Machine-learning estimates, not calculations

When the CoSn(10-10) [P6/mmm]/Ti2AlC(0001) [P63/mmc] interface is calculated with ML-estimated r2SCAN+rVV10, the work of interfacial separation is 4.3 J/m^2.

We ran ML-estimated r2SCAN+rVV10 on the ZnF2(100) [P42/mnm]/Bi2Al4O9(010) [Pbam] interface and found that its work of interfacial separation is 0.4 J/m^2.

We ran ML-estimated r2SCAN+rVV10 on the Hf(0001) [P63/mmc]/LaAlO3(01-12) [R-3c] interface (remark: this method failed a lab check: work of separation) and found that its work of interfacial separation is 2.1 J/m^2.

We ran ML-estimated r2SCAN+rVV10 on the LiGa(110) [Fd-3m]/CsAu(110) [Pm-3m] interface (remark: this method failed a lab check: work of separation) and found that its work of interfacial separation is 0.8 J/m^2.

We ran ML-estimated r2SCAN+rVV10 on Pm-3n W(110) on Fm-3m Tl2PtCl6(110) (remark: this method failed a lab check: work of separation) and found that its work of interfacial separation is 2 J/m^2.

We ran ML-estimated r2SCAN+rVV10 on the Nb(111) [Im-3m]/CaF2(111) [Fm-3m] interface (remark: this method failed a lab check: work of separation) and found that its work of interfacial separation is 1 J/m^2.

We ran ML-estimated r2SCAN+rVV10 on the Pb(001)/rock salt-type KCl(110) interface (remark: this method failed a lab check: a work of adhesion's change between two substrates) and found that its work of separation (WoS) is 0.3 J/m^2.

When P4/nmm InBi(001) on Pca21 ZrO2(110) is calculated with ML-estimated r2SCAN+rVV10 (remark: this method failed a lab check: work of separation), the work of interfacial separation is 0.4 J/m^2.